Estimates for ideal, clean interfaces

crystal & theory & remark & result \\
\hline
NaCl(110) with a La(111) overlayer & ML-predicted r2SCAN+rVV10 & this method failed a lab check: a work of adhesion's change between two substrates & interface separation energy 0.71 J/m2 \\
LaAlO$_{3}$(11−20) with a Hf(0001) overlayer & ML-predicted r2SCAN+rVV10 & this method failed a lab check: a work of adhesion's change between two substrates & interface separation energy 2.3 J/m2 \\
Im-3m V(110) on Cmc21 K2Se3(010) & ML-predicted r2SCAN+rVV10 & this method failed a lab check: work of separation & work of separation per unit area 3.16 J/m2 \\
TiAl$_{3}$(112)/ZnPdF$_{6}$(01-12) junction & ML-predicted r2SCAN+rVV10 & this method failed a lab check: work of separation & work of separation per unit area 4.91 J/m2 \\
P42/mnm Ti2N(110) on P42/mnm CoF2(110) & ML-predicted r2SCAN+rVV10 & this method failed a lab check: work of separation & work of separation per unit area 2.59 J/m2 \\
RbAlF$_{4}$(001)/IrF$_{3}$(10-14) junction & ML-predicted r2SCAN+rVV10 & - & work of separation per unit area 0.28 J/m2 \\
InTe(111)/WSi$_{2}$(110) junction & ML-predicted r2SCAN+rVV10 & - & work of separation per unit area 1.88 J/m2 \\
NbP(001)/NaMgF$_{3}$(101) junction & ML-predicted r2SCAN+rVV10 & this method failed a lab check: work of separation & work of separation per unit area 0.89 J/m2 \\
NiGe(111) with an Y(0001) overlayer & ML-predicted r2SCAN+rVV10 & this method has passed no lab check, and failed one on pairs that react & interface separation energy 3.14 J/m2 \\
RuO$_{2}$(100)/Zr$_{3}$AlN(001) junction & ML-predicted r2SCAN+rVV10 & - & work of separation per unit area 5.73 J/m2 \\
Bi$_{2}$Ru$_{2}$O$_{7}$(110)/FeRh(110) junction & ML-predicted r2SCAN+rVV10 & - & work of separation per unit area 3.01 J/m2 \\
ZnSb$_{2}$O$_{6}$(101)/Ge$_{3}$N$_{4}$(10-10) junction & ML-predicted r2SCAN+rVV10 & - & work of separation per unit area 1.27 J/m2 \\
Im-3m Mo(100) on Cmcm Pd3S(110) & ML-predicted r2SCAN+rVV10 & - & work of separation per unit area 4.36 J/m2 \\
Ta-terminated Ta$_{2}$N(0001) with a V(110) overlayer & ML-predicted r2SCAN+rVV10 & this method has passed no lab check, and failed one on pairs that react & interface separation energy 5.64 J/m2 \\
Ir$_{4}$Si$_{5}$(10-1)/Tl(0001) junction & ML-predicted r2SCAN+rVV10 & - & work of separation per unit area 1.49 J/m2 \\
Tc(10-10)/MoSe$_{2}$(0001) junction & ML-predicted r2SCAN+rVV10 & this method failed a lab check: work of separation & work of separation per unit area 1.42 J/m2 \\